Output of a DFT surrogate for possibly hypothetical materials (not first-principles results)

ML-r²SCAN+rVV10 run on a-Ti-P-Al-Nb-O (cation ratio Ti:P:Al:Nb = 42:26:16:16) (remark: a learned potential made the glass) finished: formation energy = -2.98 eV per atom
ML-r²SCAN+rVV10 run on amorphous Pb-doped ZrO₂ (17 cation % Pb) (remark: a learned potential made the glass) finished: formation energy = -3.37 eV per atom
ML-r2SCAN run on amorphous Al55Y45 (remark: a learned potential made the glass) finished: formation energy = -0.29 eV per atom
ML-r2SCAN run on amorphous zirconium-tungsten-silicon-nitrogen (66 at.% Zr, 4 at.% W, 7 at.% Si and 23 at.% N) (remark: a learned potential made the glass) finished: formation energy = -0.81 eV per atom
ML-r²SCAN+rVV10 run on a-Sc₂₀Al₁₈.₇Hf₅.₈O₂₇.₈N₂₇.₈ (remark: a learned potential made the glass) finished: formation energy = -2.52 eV per atom
ML-r²SCAN+rVV10 run on amorphous Zn38Si30In19Se13 oxide (remark: a learned potential made the glass) finished: formation energy = -2.12 eV per atom
ML-r²SCAN+rVV10 run on a-B-Mg-O (cation ratio B:Mg = 62:38) (remark: a learned potential made the glass) finished: formation energy = -2.71 eV per atom
ML-r²SCAN+rVV10 run on a-Sn-Zr-Zn-O (cation ratio Sn:Zr:Zn = 56:26:18) (remark: a learned potential made the glass) finished: formation energy = -2.24 eV per atom
ML-r²SCAN+rVV10 run on amorphous arsenic-tellurium-selenium (12 at.% As, 49 at.% Te and 39 at.% Se) (remark: a learned potential made the glass) finished: formation energy = 0.09 eV per atom
ML-r²SCAN+rVV10 run on a-(Hf₀.₆Si₀.₄)O₂ (remark: a learned potential made the glass) finished: formation energy = -3.38 eV per atom
ML-r²SCAN+rVV10 run on amorphous Al73Si17Ba10 oxynitride with 34% N (remark: a learned potential made the glass) finished: formation energy = -2.50 eV per atom
ML-r²SCAN+rVV10 run on amorphous tin-tellurium-sulfur (8 at.% Sn, 56 at.% Te and 36 at.% S) (remark: a learned potential made the glass) finished: formation energy = 0.03 eV per atom
ML-r²SCAN+rVV10 run on amorphous lithium-indium-tellurium (25 at.% Li, 18 at.% In and 57 at.% Te) (remark: a learned potential made the glass) finished: formation energy = -0.44 eV per atom
ML-r²SCAN+rVV10 run on amorphous Zr/Pb-doped Ta₂O₅ (13 cation % Zr and 11 cation % Pb) (remark: a learned potential made the glass) finished: formation energy = -2.99 eV per atom
ML-r²SCAN+rVV10 run on a-Al-Hf-O (cation ratio Al:Hf = 51:49) (remark: a learned potential made the glass) finished: formation energy = -3.49 eV per atom
ML-r²SCAN+rVV10 run on a-Hf-Na-Zr-O (cation ratio Hf:Na:Zr = 58:29:13) (remark: a learned potential made the glass) finished: formation energy = -3.45 eV per atom
ML-r²SCAN+rVV10 run on a-Hf-W-O (cation ratio Hf:W = 61:39) (remark: a learned potential made the glass) finished: formation energy = -3.02 eV per atom
ML-r2SCAN run on tantalum-tungsten metallic glass (56 at.% Ta and 44 at.% W) (remark: a learned potential made the glass) finished: formation energy = 0.25 eV per atom
ML-r²SCAN+rVV10 run on tungsten-gallium metallic glass (61 at.% W and 39 at.% Ga) (remark: a learned potential made the glass) finished: formation energy = 0.30 eV per atom
ML-r²SCAN+rVV10 run on amorphous niobium-nitrogen (63 at.% Nb and 37 at.% N, mass density 2.685 g cm⁻³) (remark: a learned potential made the glass) finished: formation energy = -0.68 eV per atom
ML-r2SCAN run on zirconium-copper-titanium-tantalum metallic glass (39 at.% Zr, 34 at.% Cu, 20 at.% Ti and 7 at.% Ta) (remark: a learned potential made the glass) finished: formation energy = 0.04 eV per atom
ML-r²SCAN+rVV10 run on amorphous Ta51Y49 oxide (remark: a learned potential made the glass) finished: formation energy = -3.46 eV per atom
ML-r2SCAN run on iron-zirconium-scandium-carbon metallic glass (47 at.% Fe, 28 at.% Zr, 13 at.% Sc and 12 at.% C) (remark: a learned potential made the glass) finished: formation energy = -0.01 eV per atom
ML-r²SCAN+rVV10 run on a-B-Sr-Mg-O (cation ratio B:Sr:Mg = 57:34:9) (remark: a learned potential made the glass) finished: formation energy = -2.90 eV per atom
ML-r²SCAN+rVV10 run on amorphous Hf/Y-doped Ta₂O₅ (14 cation % Hf and 5 cation % Y) (remark: a learned potential made the glass) finished: formation energy = -3.15 eV per atom
ML-r²SCAN+rVV10 run on amorphous Sb8S92 (remark: a learned potential made the glass) finished: formation energy = 0.05 eV per atom
ML-r²SCAN+rVV10 run on amorphous Zn77Sb23 oxide (remark: a learned potential made the glass) finished: formation energy = -1.59 eV per atom
ML-r²SCAN+rVV10 run on a-Si-Ba-Mg-O (cation ratio Si:Ba:Mg = 72:20:8) (remark: a learned potential made the glass) finished: formation energy = -3.08 eV per atom
ML-r²SCAN+rVV10 run on amorphous Nb52Al34Cu14 oxide (remark: a learned potential made the glass) finished: formation energy = -2.81 eV per atom
ML-r²SCAN+rVV10 run on amorphous silver-germanium-tellurium (23 at.% Ag, 11 at.% Ge and 66 at.% Te) (remark: a learned potential made the glass) finished: formation energy = 0.05 eV per atom
ML-r²SCAN+rVV10 run on a-Ba₂₃.₃Si₁₁.₄Zr₇.₆O₅₀.₂N₇.₅ (remark: a learned potential made the glass) finished: formation energy = -3.03 eV per atom
ML-r²SCAN+rVV10 run on a-(B₀.₆₃Al₀.₃₇)₂O₃ (remark: a learned potential made the glass) finished: formation energy = -2.75 eV per atom